Rough figures, taken from calculations and perturbed at random

Crystal & Case & Functional & Remark & Result \\
\hline
baddeleyite-type HfO$_{2}$ & defect pair of substitutional nitrogen on the oxygen site and the copper interstitial (N$_\text{O}$–Cu$_\text{i}$) & approximate HSE06 & the host may rearrange around N_O–Cu_i(-2) & transition level above valence band (0/-2) 4.81 eV \\
4H-SiC & defect pair of substitutional nitrogen on the carbon site and substitutional nitrogen on the carbon site (N$_\text{C}$–N$_\text{C}$) & approximate HSE06 & N_C–N_C(+1) may not be converged & transition level above valence band (+2/+1) 2.89 eV \\